Surrogate-model predictions

compound & theory & remark & ideal work of separation [J/m²] \\
\hline
TiAl(101) on top of Pd(111) & surrogate r2SCAN+rVV10 & - & 5.4 \\
I-42m NiSi3P4(100) on Cmcm Ca3VN3(100) & surrogate r2SCAN+rVV10 & - & 1.6 \\
Rh(111) on Sb2O3(100) (valentinite structure) & surrogate r2SCAN+rVV10 & this method failed a lab check: a work of adhesion's change between two substrates & 0.8 \\
AlSb(100) on top of CsAu(110) & surrogate r2SCAN+rVV10 & - & 0.8 \\
NbIr(101) on top of Cr3Si(111) & surrogate r2SCAN+rVV10 & - & 4.7 \\
Fd-3m LaRu2(111) on R-3m PdCoO2(01-12) & surrogate r2SCAN+rVV10 & - & 2.7 \\
Pm-3m AuZn(100) on Cmcm BaPdS2(010) & surrogate r2SCAN+rVV10 & this method failed a lab check: work of separation & 1.1 \\
P63/mmc SrCuAs(10-10) on F-43m CdS(100) & surrogate r2SCAN+rVV10 & - & 1 \\
LiRhO2(10-14) on top of InGaO3(11-20) & surrogate r2SCAN+rVV10 & - & 1.7 \\
HgCdTe2(100) [zincblende (110)] on top of SrHfO3(001) & surrogate r2SCAN+rVV10 & - & 0.7 \\
Nb4O5(201) on top of TaS2(0001) & surrogate r2SCAN+rVV10 & - & 1.7 \\
Pm-3m HfIr3(100) on F-43m ZnS(110) & surrogate r2SCAN+rVV10 & this method failed a lab check: work of separation & 2.5 \\
TaRu(101) on top of Ni(111) & surrogate r2SCAN+rVV10 & - & 4.9 \\
Im-3m W(111) on Pa-3 PdSb2(111) & surrogate r2SCAN+rVV10 & - & 4.1 \\
Ni2B(101) on top of Cu(111) & surrogate r2SCAN+rVV10 & - & 3.6 \\
FeAl3Si2(100) on top of TbTe(100) & surrogate r2SCAN+rVV10 & - & 1.1 \\
LaMg(110) on top of PaAs2(001) & surrogate r2SCAN+rVV10 & - & 1.8 \\
Ti6Ge5(110) on top of Ir(111) & surrogate r2SCAN+rVV10 & - & 5.3 \\
Cmcm BaPd(010) on P63/mmc VP(10-10) & surrogate r2SCAN+rVV10 & - & 1.2 \\
BaAg2(011) on top of Dy(10-10) & surrogate r2SCAN+rVV10 & - & 1.4 \\
Mo3Al2C(100) on top of Ir(111) & surrogate r2SCAN+rVV10 & - & 4.8 \\
MgO2H2(0001) on top of SrO(100) & surrogate r2SCAN+rVV10 & - & 0.9 \\
AgScO2(0001) on top of CrSBr(001) & surrogate r2SCAN+rVV10 & - & 0.6 \\
NbB2(10-11) on top of Tc(10-11) & surrogate r2SCAN+rVV10 & - & 4.7 \\